We used a machine-learned model to estimate what the named method would give for every value below; these are not calculations or measurements. Some random noise has been added.

When the first-neighbour pair formed by the Ta_Ga substitutional defect and one Si atom in place of a host N atom in wurtzite GaN is treated with ML-HSE06, the pair binding strength (energy by which the neutral pair lies below its separate neutral constituents) is 2.0 eV.
For a system consisting of one P atom in place of a host O atom and a single N atom replacing O in adjacent positions in the La2O3 (P-3m1) lattice, the ML-HSE06 complex binding energy (sum of the two neutral formation energies minus that of the neutral pair) is 0.4 eV.
Result for the first-neighbour pair formed by Au at a site normally held by Ti and the N interstitial in TiO2 (P42/mnm), ML-HSE06 level, pairing energy (isolated neutral defects minus neutral pair, positive if bound): 1.69 eV.
Question: For the 1NN complex of a single Au atom replacing Al with the vanadium interstitial in α-Al2O3, what is the pair binding strength (energy by which the neutral pair lies below its separate neutral constituents) in ML-HSE06? Answer: 6.7 eV.
The ML-HSE06 data give the complex binding energy (sum of the two neutral formation energies minus that of the neutral pair) for Se on the O sublattice in the first coordination shell of H substituting for O in Ga2O3 (C2/m) as -0.7 eV.
The ML-HSE06 prediction for the pair binding energy (neutral charge states, negative if unbound) of substitutional Si on the Ce site as a nearest neighbour of interstitial Ni in CeO2 (Fm-3m) is about 2.7 eV.
Here the pair binding energy for a pair of adjacent defects in hexagonal La2O3 comprising the Bi-on-O substitution and an extra Pt atom between lattice sites (remark: all defects neutral) is given by ML-HSE06 as 3.5 eV.
[ML-HSE06] The pairwise binding energy for one Sr atom in place of a host In atom next to the Cr-on-In substitution in In0.5Ga0.5As, with In and Ga in alternate (001) planes (the real alloy is mostly random) (remark: all defects neutral) is 0.4 eV.
For a system consisting of P substituting for O and the As_O substitutional defect in adjacent positions in the SiO2 (P3221) lattice, the ML-HSE06 binding energy (energy released when two neutral defects form a neutral pair) is about 1.5 eV.
Result for interstitial B with interstitial S as its nearest neighbour in rutile SnO2, ML-HSE06 level, neutral-pair binding energy (positive when the pair is more stable than its separate neutral parts): about 1.6 eV.
[ML-HSE06] The binding energy (cost of moving the two defects far apart, all species neutral) for a complex of Ru substituting for Ga and an interstitial Sc atom at nearest-neighbour separation in zinc-blende GaSb is 1.2 eV.
With ML-HSE06, the neutral-state binding energy for one Co atom in an interstitial position immediately neighbouring a single Pt interstitial in Y2O3 (Ia-3) is 1.53 eV.
The ML-HSE06 binding energy (cost of moving the two defects far apart, all species neutral) for the 1NN complex of Si substituting for B with Au at an interstitial site in zinc-blende BAs is about 1.3 eV.
